1. HfRuGa (space group P-62m): ML-DFT (r2SCAN) bulk modulus 190 GPa